{"compound": "orthorhombic TbFeN2", "space_group": "Amm2, #38", "method": "ML-DFT (r2SCAN)", "stiffness matrix element C13 [GPa]": 88}
{"compound": "triclinic Ge5H16N2O11S2U", "space_group": "P-1, #2", "method": "ML-r2SCAN+rVV10", "stiffness matrix element C13 [GPa]": 16}
{"compound": "monoclinic La3Mg2Ag4", "space_group": "C2/m, #12", "method": "ML-DFT (r2SCAN)", "stiffness matrix element C13 [GPa]": 37}
{"compound": "tetragonal BaPtZn11", "space_group": "P43, #78", "method": "ML-DFT (r2SCAN)", "stiffness matrix element C13 [GPa]": 55}
{"compound": "monoclinic Sr6BiSb2Ga", "space_group": "P21/c, #14", "method": "ML-r2SCAN+rVV10", "stiffness matrix element C13 [GPa]": 18}
{"compound": "tetragonal Mo2WSe12S3", "space_group": "P4, #75", "method": "ML-r2SCAN+U", "stiffness matrix element C13 [GPa]": 10}
{"compound": "tetragonal Y2RhIr3Si4", "space_group": "P-4m2, #115", "method": "ML-DFT (r2SCAN)", "stiffness matrix element C13 [GPa]": 142}
{"compound": "Sr2CaGa", "space_group": "P21/m", "method": "ML-DFT (r2SCAN)", "stiffness matrix element C13 [GPa]": 11}
{"compound": "monoclinic CaNdV7O20", "space_group": "C2/c, #15", "method": "ML-DFT (r2SCAN)", "stiffness matrix element C13 [GPa]": 25}
{"compound": "AgPb2Cl5", "space_group": "C2/c", "method": "ML-r2SCAN+rVV10", "stiffness matrix element C13 [GPa]": 27}
{"compound": "orthorhombic CaGaBi", "space_group": "Cmcm, #63", "method": "ML-DFT (r2SCAN)", "stiffness matrix element C13 [GPa]": 22}
{"compound": "monoclinic MnPdSb6", "space_group": "C2/m, #12", "method": "ML-DFT (r2SCAN)", "stiffness matrix element C13 [GPa]": 41}
{"compound": "orthorhombic NdMo2Fe10", "space_group": "Immm, #71", "method": "ML-DFT (r2SCAN)", "stiffness matrix element C13 [GPa]": 102}
{"compound": "orthorhombic NbRhPdAu", "space_group": "Pmmm, #47", "method": "ML-DFT (r2SCAN)", "stiffness matrix element C13 [GPa]": 182}
{"compound": "tetragonal ordered Zr1.5Ti0.5ScAl2", "space_group": "P-4m2, #115", "method": "ML-DFT (r2SCAN)", "stiffness matrix element C13 [GPa]": 64}
{"compound": "monoclinic Cr2(PO4)Cl", "space_group": "P21/c, #14", "method": "ML-r2SCAN+U", "stiffness matrix element C13 [GPa]": 48}
{"compound": "tetragonal ThAlSi", "space_group": "I41md, #109", "method": "ML-DFT (r2SCAN)", "stiffness matrix element C13 [GPa]": 67}
{"compound": "monoclinic Ba3PdCd3", "space_group": "C2/m, #12", "method": "ML-DFT (r2SCAN)", "stiffness matrix element C13 [GPa]": 17}
{"compound": "hexagonal La4AlN2Bi", "space_group": "P-6m2, #187", "method": "ML-DFT (r2SCAN)", "stiffness matrix element C13 [GPa]": 42}
{"compound": "Y3TiO6", "space_group": "R-3", "method": "ML-DFT (r2SCAN)", "stiffness matrix element C13 [GPa]": 114}
{"compound": "tetragonal AgBiMo2O8", "space_group": "I-4, #82", "method": "ML-DFT (r2SCAN)", "stiffness matrix element C13 [GPa]": 71}
{"compound": "orthorhombic MoCuZnGa", "space_group": "Pmmm, #47", "method": "ML-DFT (r2SCAN)", "stiffness matrix element C13 [GPa]": 114}
{"compound": "orthorhombic Pd5Cr4Mn", "space_group": "Pmm2, #25", "method": "ML-DFT (r2SCAN)", "stiffness matrix element C13 [GPa]": 100}
{"compound": "AgVP2Se6", "space_group": "P1", "method": "ML-r2SCAN+rVV10", "stiffness matrix element C13 [GPa]": 11}